Estimates for ideal, clean interfaces

Task: estimate the ML-estimated r2SCAN+rVV10 result for zircon-type TbAsO4(110)/cubic GaN(100).
Answer: work of separation W_sep 2.08 J m-2

Task: estimate the ML-estimated r2SCAN+rVV10 result for cubic MgPd(111)/rhombohedral RbSmO2(10-14) (remark: this method failed a lab check: work of separation).
Answer: work of separation W_sep 0.93 J m-2

Task: estimate the ML-estimated r2SCAN+rVV10 result for CuAu(101) on TaN(10−10) (tungsten carbide structure) (remark: this method has passed no lab check, and failed one on pairs that react).
Answer: work of separation W_sep 1.37 J m-2

Task: estimate the ML-estimated r2SCAN+rVV10 result for a Co(0001)/Sr-ended SrMoO3(001) (cubic perovskite structure) stack (remark: this method has passed no lab check, and failed one on pairs that react).
Answer: work of separation W_sep 1.45 J m-2

Task: estimate the ML-estimated r2SCAN+rVV10 result for hexagonal NbSe2(0001)/orthorhombic PtGe2(110).
Answer: work of separation W_sep 0.62 J m-2

Task: estimate the ML-estimated r2SCAN+rVV10 result for β-PbF2(111)/trigonal CaO2H2(0001).
Answer: work of separation W_sep 0.43 J m-2

Q: What does ML-estimated r2SCAN+rVV10 give for TiSi2(021) [Cmcm]/rhombohedral Sb(0001)?
A: The work of separation W_sep is 0.79 J m-2.

Q: What does ML-estimated r2SCAN+rVV10 give for a Pb(111)/TaC(001) (rock salt structure) stack (remark: this method has passed no lab check, and failed one on pairs that react)?
A: The work of separation W_sep is 1.01 J m-2.

Task: estimate the ML-estimated r2SCAN+rVV10 result for hexagonal MgB2(10-11)/hexagonal ZrNi3(0001).
Answer: work of separation W_sep 3.61 J m-2

Task: estimate the ML-estimated r2SCAN+rVV10 result for Pm-3m HfRu(111) on I4/mmm Sm2O2Te(101) (remark: this method failed a lab check: work of separation).
Answer: work of separation W_sep 2.03 J m-2

Task: estimate the ML-estimated r2SCAN+rVV10 result for P6/mmm NbB2(10-11) on Pm-3m RbCaF3(110) (remark: this method failed a lab check: work of separation).
Answer: work of separation W_sep 0.77 J m-2

Q: What does ML-estimated r2SCAN+rVV10 give for cubic V3Ge(111)/cubic Si(111) (remark: this method failed a lab check: work of separation)?
A: The work of separation W_sep is 4.32 J m-2.

Task: estimate the ML-estimated r2SCAN+rVV10 result for cubic KZnF3(110)/tetragonal CuInSe2(110).
Answer: work of separation W_sep 0.68 J m-2

Q: What does ML-estimated r2SCAN+rVV10 give for P-6m2 WC(10-10) on R-3m RbLuO2(0001) (remark: this method failed a lab check: work of separation)?
A: The work of separation W_sep is 0.69 J m-2.

Q: What does ML-estimated r2SCAN+rVV10 give for rock-salt InTe(111)/rhombohedral Bi(0001)?
A: The work of separation W_sep is 0.66 J m-2.

Task: estimate the ML-estimated r2SCAN+rVV10 result for P-3m1 Tm2O2S(0001) on I4/mmm Sr2ZnN2(001).
Answer: work of separation W_sep 0.96 J m-2

Task: estimate the ML-estimated r2SCAN+rVV10 result for monoclinic Pt3Si(10-1)/orthorhombic Pd2B(101).
Answer: work of separation W_sep 2.79 J m-2

Q: What does ML-estimated r2SCAN+rVV10 give for CsCl-type NdZn(110)/Td-WTe2(001)?
A: The work of separation W_sep is 1.18 J m-2.

Q: What does ML-estimated r2SCAN+rVV10 give for cubic TaIr3(110)/cubic V3Sb(110)?
A: The work of separation W_sep is 6.84 J m-2.

Q: What does ML-estimated r2SCAN+rVV10 give for C15 ZrW2(110)/cubic SrPd2(110)?
A: The work of separation W_sep is 3.98 J m-2.

Q: What does ML-estimated r2SCAN+rVV10 give for an Os(0001)/BN(110) (zinc blende structure) stack (remark: this method failed its lab check)?
A: The work of separation W_sep is 2.35 J m-2.

Q: What does ML-estimated r2SCAN+rVV10 give for an Au(111)/SiO2(101) (α-cristobalite structure) stack (remark: this method failed a lab check: a work of adhesion's change between two substrates)?
A: The work of separation W_sep is 0.34 J m-2.

Q: What does ML-estimated r2SCAN+rVV10 give for orthorhombic PtSi(011)/wurtzite-derived Mg2PN3(100) (remark: this method failed a lab check: work of separation)?
A: The work of separation W_sep is 1.78 J m-2.

Task: estimate the ML-estimated r2SCAN+rVV10 result for trigonal MgCl2(0001)/cubic Cs2GeF6(111).
Answer: work of separation W_sep 0.18 J m-2